Estimated by a model fitted to DFT

estimated HSE06 gives a nearest-neighbor pair of a vacancy on the Si site and Li replacing a C atom in 4H-SiC (P63mc) an association energy for Li_C(+2) + v_Si(0) → Li_C–v_Si(+2) of 4.31 eV. surrogate HSE06 predicts that substitutional B on the In site and a single Ta atom replacing Ga side by side in InGaZnO4 (P2/m) (an ordered alloy) has an energy gain upon B_In(0) + Ta_Ga(+2) → B_In–Ta_Ga(+2) of 0.35 eV. ML-estimated HSE06 predicts that substitutional Cu on the Zn sublattice next to a Na_i interstitial in wurtzite ZnO (P63mc) has a pair binding energy at total charge +1 of 0.18 eV. estimated HSE06 gives one As atom in place of a host Ge atom next to Mg substituting for Ge in germanium a binding energy (Fermi level at the conduction band's bottom) of 1.02 eV. ML-estimated HSE06 gives As on Ge's site next to S on Ge's site in zinc-blende SiGe (an ordered alloy) a binding energy of the pair in charge state +1 of 0.37 eV. estimated HSE06 gives the nearest-neighbour configuration of substitutional Pd on the Si site and Pt substituting for Si in silicon an equilibrium binding energy at the valence band's top of 0.7 eV. ML-estimated HSE06 predicts that lanthanum in place of one hafnium atom beside a fluorine atom occupying an oxygen site in monoclinic HfO2 has a binding energy for E_F pinned at the host's own trapped hole's level of 0.08 eV. ML-estimated HSE06 predicts that N on O's site next to Sb on Ga's site in β-Ga2O3 has a binding energy (positive if they attract) (between neutral defects) of 1.76 eV. estimated HSE06 gives one Si atom in place of a host B atom with an extra Cl atom between lattice sites as its nearest neighbour in bulk hexagonal BN a binding energy for Si_B(-1) + Cl_i(-1) → Si_B–Cl_i(-2) of 0.42 eV. ML-estimated HSE06 predicts that the nearest-neighbour pair of the Sr_Si substitutional defect and the Ge_Si substitutional defect in β-Si3N4 has a binding energy, neutral complex from neutral partners of 0.26 eV. ML-estimated HSE06 gives the Sc_Zr-N_i pair in monoclinic ZrO2 a E_B (neutral) of 2.48 eV. ML-predicted HSE06 predicts that Sr substituting for Ga directly beside interstitial H in wurtzite GaN has a neutral complex dissociation energy of 4.02 eV.